Estimated by a model fitted to DFT

We ran ML-estimated r²SCAN+rVV10 on Pa-3 PdSb2(100) on Pm-3m HfIr3(100) and found that its work of separation is 3.19 J/m².
When a V5Si3 (101)/Ta2C (0001) junction is calculated with ML-estimated r²SCAN+rVV10, the work of separation is 4.89 J/m².
We ran ML-estimated r²SCAN+rVV10 on Fm-3m LuS(100) on R-3m NaTmS2(10-14) (remark: this method failed a lab check: work of separation) and found that its work of separation is 1.04 J/m².
When P21/m Ta2Se3(10-1) on Fm-3m Al(110) is calculated with ML-estimated r²SCAN+rVV10, the work of separation is 0.77 J/m².
We ran ML-estimated r²SCAN+rVV10 on a Mo (100)/CaTi2O4 (021) junction and found that its work of separation is 3.83 J/m².
We ran ML-estimated r²SCAN+rVV10 on a CaTi2O4 (010)/Hf (10-10) junction and found that its work of separation is 3.36 J/m².
When a Sr (0001)/LaCu2 (0001) junction is calculated with ML-estimated r²SCAN+rVV10, the work of separation is 2.29 J/m².
We ran ML-estimated r²SCAN+rVV10 on Pm-3m LaMg(100) on I4/mcm Pt3Ge(101) and found that its work of separation is 3.72 J/m².
We ran ML-estimated r²SCAN+rVV10 on a ZrNi3 (10-10)/Ga2S3 (010) junction (remark: this method failed a lab check: work of separation) and found that its work of separation is 2.05 J/m².
When Pt(001) on WSi2(001) (molybdenum disilicide structure) is calculated with ML-estimated r²SCAN+rVV10 (remark: this method has passed no lab check, and failed one on pairs that react), the work of separation is 5.25 J/m².
When Ir (001) deposited on rhombohedral oxyfluoride-structured YOF (0001) is calculated with ML-estimated r²SCAN+rVV10 (remark: this method failed a lab check: a work of adhesion's change between two substrates), the work of separation is 0.56 J/m².
When a Ti2GaN (10-10)/hexagonal Co (0001) junction is calculated with ML-estimated r²SCAN+rVV10, the work of separation is 2.54 J/m².